Output of a DFT surrogate (not first-principles results).

## amorphous Zr43Si37Al20 oxide
ML-r2SCAN+rVV10 results
remark: a learned potential made the glass
Young's modulus E: 102 GPa

## film of hexagonal MnTe (112̄0) on tetragonal CuInS₂ (110)
ML-r2SCAN+rVV10 with HSE06 band edges results
valence-band offset (film minus the substrate): 0.7 eV

## P63/mmc Hf2S(0001) on P63mc PbI2(0001) [4H polytype]
ML-r2SCAN+rVV10 results
remark: this method failed a lab check
W_sep: 1.6 J/m²

## Er2Zr2Ti (space group I4/mmm), (100) surface
ML-r²SCAN results
workfunction: 3.1 eV

## Y₉Zn₁₅IrRh₂ (space group I4/mmm, No. 139), one zinc and one rhodium atom with their lattice sites swapped, charge: 0
ML-r²SCAN results
formation energy of a close antisite pair: 0.5 eV

## Pd2V5Mo2N6 (space group P3m1), (11-20) surface
ML-r2SCAN+rVV10 results
workfunction: 4.4 eV

## ScSbO4 (space group P21/c), Fe on Sc's site
ML-r2SCAN with HSE06 band edges results
remark: further charges may be stable
(0/1−) level relative to the valence band maximum: 3.4 eV

## Y5CuW8O32 (space group C2), temperature: 300
ML-r²SCAN results
isotopically pure average lattice thermal conductivity at room temperature (r2SCAN, BTE): 1.6 W/m·K

## β-Ga₂O₃ (2̄01)/PdSi interface
ML-r²SCAN results
areal energy density of the interface: -0.3 J/m²

## Zn0.3125Cd0.125Mg0.5625S0.4375Se0.5625/In0.3125Ga0.6875As0.25Sb0.75 on GaSb(001)
ML-HSE06 with spin–orbit coupling results
remark: this method failed a lab check
valence-band offset (first layer minus the second layer): -1.8 eV

## AgBSe2 (space group C2/c), (010) surface, from the bulk band edges
ML-HSE results
IP: 5.5 eV

## ScFe2Pt8 (space group C2/m)
ML-r²SCAN results
formation energy: -0.5 eV per atom

## (1 0 0)-oriented Ga₂GeS surface (space group P4̄m2, No. 115)
ML-r2SCAN+rVV10 results
IP: 5.1 eV

## O-terminated diamond (110)/LaPt₅ interface
ML-r2SCAN with HSE06 band edges results
remark: this method failed a lab check
n-type Schottky barrier height: 3.5 eV

## VNi3 on AlN(000-1)
ML-r2SCAN with HSE06 band edges results
remark: this method failed a lab check
n-type Schottky barrier height: 2.5 eV

## Cd3Te2S (space group P31m)
ML-HSE results
ε_∞: 6.5

## C18H12N2S2 (space group C2)
ML-r2SCAN+rVV10 results
remark: without LO-TO splitting
maximum zone-center phonon frequency (no LO-TO splitting): 3227 cm^-1

## LaCo₂P₄ (space group I4/mmm, No. 139)
ML-GGA-PBEsol results
shear modulus μ: 68 GPa

## K₂NaAsO₄ (space group Cmc2₁, No. 36), at a temperature of 300 K
ML-r²SCAN results
lattice contribution to thermal conductivity in the isotopically pure limit: 1.1 W/m·K

## NaNb₀.₅Sb₀.₅O₃/SrHfO₃ interface, (001) orientation, at the in-plane lattice constant of BaTiO₃
an ML model of a dielectric-dependent hybrid with spin–orbit coupling results
remark: this method failed a lab check
conduction-band offset (second layer minus the first layer): 2.0 eV

## Dy₂Mo₃O₁₂ (space group Pbcn, No. 60), Hᵢ center
ML-r2SCAN with HSE06 band edges results
remark: further charges may be stable; 4f levels left out
(0/1−) level relative to the valence band maximum: 5.0 eV

## Mn7GeN2 (space group P321)
ML-r²SCAN results
electrical resistivity at 300 K: 88 μΩ cm

## film of PbTc on HfSiO₄
ML-r²SCAN results
remark: a learned potential made the glass
ideal work of separation with unrelaxed surfaces: 0.2 J/m²

## Ge (100)/Hf₃Si₂ interface
ML-r²SCAN results
areal energy density of the interface: 0.8 J/m²